crystal; symmetry; theory; modulus of elasticity in shear [GPa]
Sr3Cr2S6; R-3c; ML-DFT-r2SCAN; 36.2